Estimates, from a fitted model

Columns: ML-estimated C44 [GPa]; ML-estimated modulus of rigidity [GPa]; ML-estimated formation energy [eV/at.]; ML-estimated bulk modulus [GPa]; ML-estimated Debye temperature [kelvins]
ordered K0.5Cs0.5Cl | 5.3, 9, -2.28, 17.1, 176
RhCr5 | 99, 100, 0.00, 187, 495
Rb2PtBr6 | 8.4, 7.0, -1.19, 13.9, 124
Ni2.89Pt0.15Al0.88Ta0.08 (Pm-3m, no. 221) | 126, 80, -0.43, 188, 449
CS | 1.29, 2.7, 0.37, 4.15, 137
Ti1.08Rh0.92 | 76, 66, -0.71, 187, 365
La0.88Ho0.12 | 17.4, 15, -0.05, 28.8, 144
K0.8Cu0.2 | 2.13, 1.9, 0.09, 5.5, 115
Nd3S2 | 30.2, 33, -1.81, 70, 241
CsCdP3F18 | 8.4, 8, -2.81, 14.3, 212
CsZnF3 | 22.3, 23, -2.86, 43.3, 272
Dy2Rh2O7 | 80, 80, -2.39, 200, 432
Fe2Ge (P63/mmc, no. 194) | 41.6, 47, -0.08, 151, 345
Ga0.98Al0.02P | 71, 54, -0.52, 86, 442
Ho2Mn4Ga2Ti | 64, 54, -0.38, 88, 333
Nb1.4Mo0.6 | 38.9, 55, -0.08, 199, 324
P6/mmm Nb0.4V0.6B2 | 227, 230, -0.73, 268, 973
K8Na3Mn2Br15 | 7.1, 8, -1.83, 17.3, 171
ZrB3 (Pm-3m, no. 221) | 174, 190, -0.73, 220, 877
Gd2ZnO4 | 45.5, 54, -3.21, 124, 367
Ba3In2 (P42/mnm, no. 136) | 12.7, 9, -0.45, 19.6, 131
GdMn | 33.4, 30, -0.09, 50.1, 235
Ho2Ti2S7 (Fd-3m, no. 227) | 42.6, 41, -1.84, 87, 327
Fe0.3B2Pd0.7 | 124, 110, -0.16, 224, 558
In0.8Ga0.2 (Fm-3m, no. 225) | 7.3, 8, -0.04, 42.8, 126